compound & symmetry & case & method & remark & result \\
\hline
Fe$_5$Al$_2$Si (iron aluminum silicide) & I4/mmm, no. 139 & - & ML-DFT-r2SCAN & - & plasma frequency ω$_p$ 3.2 eV \\
ZnAs$_2$O$_4$ & P-42m, no. 111 & - & ML-r2SCAN+rVV10 & - & predicted band-gap energy 3.7 eV \\
GaAs$_{0.1875}$Sb$_{0.8125}$–AlAs$_{0.375}$Sb$_{0.625}$ heterointerface on a (001) AlAs$_{0.125}$Sb$_{0.875}$ substrate & - & - & ML-HSE06 + SOC & this method failed a lab check & valence band offset E$_v$(GaAs$_{0.1875}$Sb$_{0.8125}$) − E$_v$(AlAs$_{0.375}$Sb$_{0.625}$) 0.5 eV \\
crystalline Cu$_3$ScN$_4$/HfO$_2$ interface & - & - & ML-DFT-r2SCAN & a learned potential made the glass; this method failed a lab check & Φ$_m$,eff 4.1 eV \\
Mo$_3$Te$_2$Se$_4$ & C2/c, no. 15 & (001) slab & ML-DFT-r2SCAN & - & E$_{surf}$ 0.1 J/m^2 \\
Fe$_2$NiRh$_2$O$_7$ (iron nickel rhodium oxide) & R3, no. 146 & - & ML-DFT-r2SCAN & - & predicted band-gap energy 0.9 eV \\
Zn-doped Ag at 500 K & - & - & ML-DFT-r2SCAN & - & Gibbs free energy of grain boundary segregation -0.1 eV \\
Sc-Cu-Au-In compound ScCuAuIn & R3m, no. 160 & (11-20) slab & ML-DFT-r2SCAN & - & work function Φ 4.2 eV \\
Co on InGaP2(001) & - & - & ML-DFT-r2SCAN & - & interface energy E$_{int}$ 1.2 J/m^2 \\
Lu$_2$In$_3$P$_5$ (lutetium indium phosphide) & R3m, no. 160 & - & ML-DFT-r2SCAN & - & electronic contribution to the dielectric constant from r2SCAN 11 \\
orthorhombic LaYO$_3$(100) on a tetragonal CuInS$_2$(110) substrate & - & - & ML-r2SCAN+rVV10 & this method failed a lab check & interface separation energy 1.2 J/m^2 \\
In$_3$Li$_2$Ti$_2$F$_{11}$ (indium lithium titanium fluoride) & P4mm, no. 99 & - & ML-r2SCAN+U & - & formation energy -2.9 eV/atom \\